Machine-learning estimates for real and hypothetical materials (not first-principles results)

When CsP3O8 (No. 14) is calculated with ML-r2SCAN, quasi-harmonic to first order, the αV/3 at 300 K (r2SCAN) is 18.6 ×10⁻⁶ K⁻¹.
We ran ML-r²SCAN on MgTi2CuMo3 (C222) and found that its average linear thermal expansion coefficient at 300 K is 8.3 ×10⁻⁶ K⁻¹.
We ran ML-r2SCAN, quasi-harmonic to first order on TlSb(AsO4)2 (P-3) and found that its αV/3 at 300 K (r2SCAN) is 13.5 ×10⁻⁶ K⁻¹.
When NaHf2AgTe2O9 (No. 6) is calculated with ML-r2SCAN, quasi-harmonic to first order, the αV/3 at 300 K (r2SCAN) is 7.6 ×10⁻⁶ K⁻¹.
We ran ML-r²SCAN on V3Cr4 (No. 71) and found that its average linear thermal expansion coefficient at 300 K is 9.6 ×10⁻⁶ K⁻¹.
We ran ML-r²SCAN on FeZr3 (No. 136) and found that its average linear thermal expansion coefficient at 300 K is 7.7 ×10⁻⁶ K⁻¹.
We ran ML-r2SCAN, quasi-harmonic to first order on Mn6BiPd5C5 (R3m) and found that its αV/3 at 300 K (r2SCAN) is 12.0 ×10⁻⁶ K⁻¹.
We ran ML-r2SCAN, quasi-harmonic to first order on Mg18Sc2Si2Se15S10 (No. 1) and found that its αV/3 at 300 K (r2SCAN) is 7.5 ×10⁻⁶ K⁻¹.
We ran ML-r²SCAN on Be24C9N4 (No. 164) and found that its average linear thermal expansion coefficient at 300 K is 8.0 ×10⁻⁶ K⁻¹.
We ran ML-r2SCAN, quasi-harmonic to first order on Ni11PtGa12 (No. 1) and found that its αV/3 at 300 K (r2SCAN) is 13.2 ×10⁻⁶ K⁻¹.
We ran ML-r²SCAN on CaPt (P-421c) and found that its average linear thermal expansion coefficient at 300 K is 13.5 ×10⁻⁶ K⁻¹.
We ran ML-r2SCAN, quasi-harmonic to first order on ZnInSnS4 (Imma) and found that its αV/3 at 300 K (r2SCAN) is 12.4 ×10⁻⁶ K⁻¹.